# Predictions of a model fitted to DFT for possibly hypothetical materials (not calculations)

InHf$_{2}$(100) (Fd$\bar{3}$m, cubic) | ML-r²SCAN | tensile surface stress τ averaged over in-plane directions 1.62 N/m
Ca(OH)F(100) (P2$_{1}$/c, monoclinic) | ML-r2SCAN+rVV10 | tensile surface stress τ averaged over in-plane directions 0.49 N/m
SrCr$_{2}$(P$_{2}$O$_{7}$)$_{2}$(001) (P$\bar{1}$, triclinic) | ML-r2SCAN+U | tensile surface stress τ averaged over in-plane directions 0.56 N/m
Fe$_{11}$Si(100) (Cmmm, orthorhombic) | ML-r²SCAN | tensile surface stress τ averaged over in-plane directions 2.10 N/m
ZnPtYO$_{6}$(10$\bar{1}$2) (P$\bar{3}$1c, trigonal) | ML-r²SCAN | tensile surface stress τ averaged over in-plane directions 0.69 N/m
CaCrS$_{4}$(110) (I4$_{1}$/amd, tetragonal) | ML-r²SCAN | tensile surface stress τ averaged over in-plane directions 0.69 N/m
C$_{6}$H$_{5}$Li$_{2}$NaO$_{7}$(010) (P$\bar{1}$, triclinic) | ML-r2SCAN+rVV10 | tensile surface stress τ averaged over in-plane directions 0.06 N/m
olivine-type magnesium thioaluminate(101) | ML-r²SCAN | tensile surface stress τ averaged over in-plane directions 0.00 N/m
Y$_{5}$Si$_{3}$(332) (I4/mcm, tetragonal) | ML-r²SCAN | tensile surface stress τ averaged over in-plane directions 0.84 N/m
Mo$_{2}$Si(001) (Pnma, orthorhombic) | ML-r²SCAN | tensile surface stress τ averaged over in-plane directions 2.16 N/m
BaLuZn$_{3}$CoO$_{7}$(11$\bar{2}$0) (P6$_{3}$mc, hexagonal) | ML-r²SCAN | tensile surface stress τ averaged over in-plane directions -0.04 N/m
Sr6Pd2Mo (P-31m), (10-11) surface | ML-r²SCAN | tensile surface stress τ averaged over in-plane directions 0.30 N/m
Zr$_{2}$IrGa$_{8}$(112) (P4/mmm, tetragonal) | ML-r²SCAN | tensile surface stress τ averaged over in-plane directions 2.81 N/m
Zn$_{7}$InFe$_{16}$O$_{32}$(001) (P4mm, tetragonal) | ML-r²SCAN | tensile surface stress τ averaged over in-plane directions 0.14 N/m
CoPtGeAs(0001) (P3m1, trigonal) | ML-r²SCAN | tensile surface stress τ averaged over in-plane directions 2.16 N/m
MgCr$_{2}$(P$_{2}$O$_{7}$)$_{2}$(001) (P$\bar{1}$, triclinic) | ML-r2SCAN+U | tensile surface stress τ averaged over in-plane directions 0.27 N/m